Pm3̄m LaPb₃(110) on top of F4̄3m GaAs(110); ML-r²SCAN+rVV10 with HSE06 band edges (remark: this method failed a lab check); barrier height ΦBn: 0.8 eV
P4₂/mnm IrO₂(100) on top of Fm3̄m MnSe(100); ML-r²SCAN+rVV10 with HSE06 band edges (remark: this method failed a lab check); barrier height ΦBn: 1.6 eV